To the reader: each result here is what a machine-learned model estimates the named functional would give, not a calculation or measurement. Some random noise has been added.

Using estimated r2SCAN meta-GGA, we find that the bulk-to-interface transfer energy (dopant energy at the best interface site minus that in the semiconductor) for an extra N atom between lattice sites at the SiGe(001) face beneath a layer of V3Si (remark: an idealized interface) is about -2.6 eV.
The estimated r2SCAN meta-GGA result for the relaxed work of separation (cost per unit area of detaching the film, with the impurity on the more favourable face) of the Al(111)/AlN(10-10) (wurtzite structure) interface after the addition of an amount of S equivalent to 0.89 ML (remark: not checked against measurements) is about 1.0 J/m².
For a Si-on-Ti substitution neighboring a H-on-O substitution (SiTi–HO) in anatase TiO2, the binding energy (positive if bound) for neutral pair from neutral constituents at the estimated HSE06 hybrid DFT level of theory is -0.02 eV.
The Eb (neutral pair from neutral constituents, isolated defects minus complex) for a pair made of a Ge vacancy and a Br atom occupying a Ge lattice site in zinc-blende Si0.5Ge0.5 (F-43m, an ordered alloy), according to estimated HSE06 hybrid DFT, is about 3.0 eV.
Question: For a Sc–F defect pair (Sc(i)–F(i)) in 2H-tungsten(IV) sulfide, what is the binding energy Eb (positive if bound) for neutral defects in estimated HSE06 hybrid DFT? Answer: about 2.8 eV.
[estimated HSE06 hybrid DFT] The binding energy (positive if they attract) (between neutral defects) for H on As's site next to interstitial vanadium in cubic BAs (F-43m) is 2.9 eV.
